Estimates for ideal, clean interfaces

VN (100) [Fm-3m]/Si (100) [Fd-3m] / ML-predicted r²SCAN+rVV10 (remark: this method failed a lab check: work of separation) / work of separation: 1.57 J/m²
Ca (111) on a CoSi2 (110) substrate / ML-predicted r²SCAN+rVV10 (remark: this method has passed no lab check, and failed one on pairs that react) / work of separation: 2.48 J/m²
WC (10-10) [P-6m2]/Bi4Ge3O12 (100) [I-43d] / ML-predicted r²SCAN+rVV10 (remark: this method failed a lab check: work of separation) / work of separation: 1.2 J/m²
Bi2Ru2O7 (110) [Fd-3m]/HfSe2 (0001) [P-3m1] / ML-predicted r²SCAN+rVV10 (remark: this method failed a lab check: work of separation) / work of separation: 0.57 J/m²